Learned estimates of DFT results (not first-principles results):

| formula | functional | remark | result |
|---|---|---|---|
| Al0.0625Ga0.9375As0.125Sb0.875/Mg0.6875Zn0.3125Te grown on MgS0.25Te0.75(001) | ML-HSE06+SOC | this method failed a lab check | conduction band lineup (Zn0.3125Mg0.6875Te measured from Al0.0625Ga0.9375As0.125Sb0.875) 0.9 eV |
| GaSb0.875As0.125/In0.5Al0.5P0.3125Sb0.6875 grown on InAs(001) | ML-HSE06+SOC | this method failed a lab check | conduction band lineup (In0.5Al0.5P0.3125Sb0.6875 measured from GaAs0.125Sb0.875) 0.3 eV |
| AlSb/In0.875Ga0.125As0.6875P0.3125 on InP(001) | ML-HSE06+SOC | this method failed a lab check | conduction band lineup (In0.875Ga0.125As0.6875P0.3125 measured from AlSb) -0.9 eV |
| In0.3125Ga0.6875Sb/In0.25Al0.25Ga0.5As0.5Sb0.5 on AlAs0.25Sb0.75(001) | ML-HSE06+SOC | this method failed a lab check | conduction band lineup (In0.25Al0.25Ga0.5As0.5Sb0.5 measured from In0.3125Ga0.6875Sb) -0.1 eV |
| In0.125Al0.125Ga0.75As/Si0.46875Ge0.53125 on GaAs(001) | ML-HSE06+SOC | this method failed a lab check | conduction band lineup (Si0.46875Ge0.53125 measured from In0.125Al0.125Ga0.75As) -0.2 eV |
| GaSb0.625As0.375/Ga0.4375In0.5625As grown on GaAs(001) | ML-HSE06+SOC | this method failed a lab check | conduction band lineup (In0.5625Ga0.4375As measured from GaAs0.375Sb0.625) -0.6 eV |
| In0.25Al0.75As0.875Sb0.125/CdS grown on AlP(001) | ML-HSE06+SOC | this method failed a lab check | conduction band lineup (CdS measured from In0.25Al0.75As0.875Sb0.125) -0.6 eV |
| Ga0.1875Al0.8125N/Ga0.8125In0.1875N grown on Mg0.125Zn0.875O(10−10) | ML-HSE06+SOC | this method failed a lab check | conduction band lineup (In0.1875Ga0.8125N measured from Al0.8125Ga0.1875N) -1.3 eV |
| Al0.8125Ga0.1875N/In0.0625Al0.9375N on GaN(0001) | ML-HSE06+SOC | this method failed a lab check | conduction band lineup (In0.0625Al0.9375N measured from Al0.8125Ga0.1875N) 0.0 eV |
| Al0.5625In0.4375As/Ga0.75In0.25As grown on InP(001) | ML-HSE06+SOC | this method failed a lab check | conduction band lineup (In0.25Ga0.75As measured from In0.4375Al0.5625As) -0.5 eV |
| InP0.1875As0.8125/AlSb grown on GaSb(001) | ML-HSE06+SOC | this method failed a lab check | conduction band lineup (AlSb measured from InAs0.8125P0.1875) 1.3 eV |
| InSb0.0625As0.9375/Zn0.5Mg0.5S0.25Te0.75 grown on InP(001) | ML-HSE06+SOC | this method failed a lab check | conduction band lineup (Zn0.5Mg0.5S0.25Te0.75 measured from InAs0.9375Sb0.0625) 1.3 eV |
| Zn0.125Cd0.875S0.25Se0.75/Ga0.625Al0.375Sb grown on GaSb(001) | ML-HSE06+SOC | this method failed a lab check | conduction band lineup (Al0.375Ga0.625Sb measured from Zn0.125Cd0.875S0.25Se0.75) 1.0 eV |
| GaAs/Hg0.0625Mg0.9375S on InP(001) | ML-HSE06+SOC | this method failed a lab check | conduction band lineup (Hg0.0625Mg0.9375S measured from GaAs) 0.5 eV |
| InAs/AlSb0.8125P0.1875 grown on InP(001) | ML-HSE06+SOC | this method failed a lab check | conduction band lineup (AlP0.1875Sb0.8125 measured from InAs) 1.0 eV |
| Si0.5625Ge0.4375/Si0.59375Ge0.40625 on Si0.5Ge0.5(001) | ML-HSE06+SOC | this method failed a lab check | conduction band lineup (Si0.59375Ge0.40625 measured from Si0.5625Ge0.4375) 0.0 eV |
| GaP0.6875As0.3125/Al0.4375In0.5625P grown on InP(001) | ML-HSE06+SOC | this method failed a lab check | conduction band lineup (In0.5625Al0.4375P measured from GaAs0.3125P0.6875) 0.3 eV |
| GaSb0.5As0.5/Al0.125In0.875As grown on In0.125Al0.875As(001) | ML-HSE06+SOC | this method failed a lab check | conduction band lineup (In0.875Al0.125As measured from GaAs0.5Sb0.5) -0.6 eV |
| GaAs/In0.5Al0.5As0.625P0.375 grown on In0.5625Ga0.4375As0.3125P0.6875(001) | ML-HSE06+SOC | this method failed a lab check | conduction band lineup (In0.5Al0.5As0.625P0.375 measured from GaAs) 0.4 eV |
| In0.625Al0.375As0.375P0.625/AlSb0.375As0.625 grown on InP(001) | ML-HSE06+SOC | this method failed a lab check | conduction band lineup (AlAs0.625Sb0.375 measured from In0.625Al0.375As0.375P0.625) 0.2 eV |
| ZnO/Al0.6875In0.3125N grown on In0.3125Ga0.6875N(0001) | ML-HSE06+SOC | this method failed a lab check | conduction band lineup (In0.3125Al0.6875N measured from ZnO) 0.3 eV |
| In0.0625Al0.9375As0.3125Sb0.6875/GaSb0.875As0.125 grown on InAs(001) | ML-HSE06+SOC | this method failed a lab check | conduction band lineup (GaAs0.125Sb0.875 measured from In0.0625Al0.9375As0.3125Sb0.6875) -0.4 eV |
| Ge0.3125Si0.6875/Sn0.03125Si0.96875 grown on Ge(110) | ML-HSE06+SOC | this method failed a lab check | conduction band lineup (Si0.96875Sn0.03125 measured from Si0.6875Ge0.3125) -0.1 eV |
| Mg0.8125Cd0.1875S/InAs grown on GaAs(001) | ML-HSE06+SOC | this method failed a lab check | conduction band lineup (InAs measured from Cd0.1875Mg0.8125S) -0.9 eV |